A fitted model's guesses (not simulated directly):

When amorphous Ti46Hf34Bi11Ni9 oxide is calculated with ML-DFT-r2SCAN (remark: a learned potential made the glass), the zero-frequency dielectric constant is 24.3.